At the ML-HSE06 level, Pt on S's site in K2NaAlGeS5 (P1) (remark: further charges may be stable) shows a donor level (+1/0) above Ev of 1.23 eV.
At the ML-HSE06 level, interstitial O (O_i) in Bi2 Ca4 O1 (I4/mmm, No. 139) (remark: further charges may be stable) shows a donor level (+1/0) above Ev of 0.01 eV.
At the ML-r2SCAN+rVV10 with HSE06 band edges level, a missing W atom (v_W) in tungsten disulfide (P63/mmc, No. 194) (remark: further charges may be stable) shows a donor level (+1/0) above Ev of 0.01 eV.
At the ML-HSE06 level, a F substitutional on S (F_S) in Cu1 In1 S4 Si1 (I-4, No. 82) (remark: further charges may be stable) shows a donor level (+1/0) above Ev of 1.77 eV.